A fitted model's guesses for known or invented materials (not simulated directly)

With ML-r2SCAN+rVV10 with HSE06 band edges, we obtain for the CoSi2(110)/1L GaTe junction (remark: this method failed a lab check) a Schottky barrier to the conduction band of 0.6 eV.
With ML-hybrid DFT (HSE06), we obtain for N on O's site in BScO4 (P1) (remark: further charges may be stable) a (+1/0) donor level above the valence band of 1.6 eV.
With ML-DFT (r2SCAN), we obtain for tetragonal MgHgS2 (P4122, #91) a formation energy from the elements of -0.9 eV per atom.
With ML-r2SCAN+rVV10, we obtain for Cmcm Sr2Ta2O7(010) on R-3m Bi2Te2S(0001), fit 2 (remark: this method failed a lab check) a work of interfacial separation of 0.3 J m⁻².
With ML-DFT (r2SCAN), we obtain for a-Se57Ge32Te11 (remark: a learned potential made the glass) a static dielectric constant of 10.
Calculations on a-C71Y19N10 (density 2.769 g/cm³) with ML-r2SCAN+rVV10 (remark: a learned potential made the glass) yield a formation energy of -0.1 eV per atom.
With ML-DFT (r2SCAN), we obtain for an AgNb gate electrode on amorphous ZrO2, interfacial oxygen 4.5 nm⁻² (remark: a learned potential made the glass) an unrelaxed W_sep of 2.8 J m⁻².
With ML-DFT (r2SCAN), we obtain for ScAu4P2 (P42/mnm) a compression modulus of 127 GPa.
Calculations on the (0001) hexagonal Li5SbSe surface (P63/mmc, #194) (from the bulk band edges) with ML-hybrid DFT (HSE06) yield an ionization potential (IP) of 3.3 eV.
Calculations on HfSiO4(100) grown on hexagonal MoTe2(0001) with ML-r2SCAN+rVV10 with HSE06 band edges yield a VBM of HfSiO4 relative to MoTe2 of -3.9 eV.
With ML-r2SCAN+rVV10, we obtain for the Ba2PCl(0001)/Ru(0001) interface (remark: this method failed a lab check) a work of interfacial separation of 1.1 J m⁻².
With ML-DFT (r2SCAN), we obtain for an Al3Pt gate electrode on amorphous Al2O3 (remark: a learned potential made the glass; this method failed a lab check) a Φ_m,eff of 3.7 eV.